Predictions of a model fitted to DFT for known or invented materials (not simulated directly)

compound  symmetry  system  theory  remark  result
Si–a-PrYO3 interface  -  -  ML-r²SCAN with hybrid band edges  a learned potential made the glass; this method failed a lab check; 4f levels left out  conduction-band offset ΔEc (barrier for electrons) 1.67 eV
amorphous Lu0.7Ta0.3O1.54N0.17 on GaN  -  -  ML-r²SCAN with hybrid band edges  a learned potential made the glass; this method failed a lab check  conduction-band offset ΔEc (barrier for electrons) 1.45 eV
Ta2SnN (0001) surface  P63/mmc, no. 194  -  ML-r2SCAN  -  *CO adsorption energy ΔE from r2SCAN -2.20 eV
strontium yttrium oxide (SrY2O4)  Pnma, no. 62  (100) face  ML-RPBE  -  ΔE_N (RPBE) 2.05 eV
amorphous Si0.9Zn0.1O1.9 on GaAs  -  -  ML-r²SCAN with hybrid band edges  a learned potential made the glass; this method failed a lab check  conduction-band offset ΔEc (barrier for electrons) 3.28 eV
GeAg4Cd7  P2/m, no. 10  -  ML-r2SCAN  -  shear modulus μ 20.6 GPa
Mg3NbNi4H11  P-62m, no. 189  -  ML-r2SCAN  -  ρ(300 K) 31.9 μΩ-cm
Zn3Ga2  R-3  -  ML-r2SCAN  -  ρ(300 K) 12.0 μΩ-cm
Si2Bi4IrPt3 (01-11) surface  P-3m1, no. 164  -  ML-RPBE  -  ΔE_H (RPBE) -0.18 eV
Al5Fe2Ru3 (110) surface  Pm-3m, no. 221  -  ML-RPBE  -  ΔE_N (RPBE) -0.69 eV
tetragonal MoO2 (100) contact to SnS (100)  -  -  ML-r²SCAN+rVV10 with HSE06 band edges  this method failed a lab check  n-type Schottky barrier 1.31 eV
largely disordered PbTa/a-ZrO2  -  -  ML-r2SCAN  a learned potential made the glass  ideal work of separation with unrelaxed surfaces 1.12 J/m^2
Ba2Bi2Se5 (100) surface  Pnma, no. 62  -  ML-r²SCAN+rVV10  -  VBM depth below vacuum 5.22 eV
TmRhZn  Pnma  -  ML-r2SCAN  -  plasma energy ħω_p 4.07 eV
a-HfO2–Y2O3–TiO2 (56.1 mol% HfO2, 17 mol% Y2O3, 26.9 mol% TiO2)  -  -  ML-r²SCAN+rVV10  a learned potential made the glass  Young modulus 133 GPa
Cmcm Fe3Al2Si4(010) on Cmcm Ta3N5(110)  -  -  ML-r²SCAN+rVV10  this method failed a lab check  ideal work of separation 2.50 J/m^2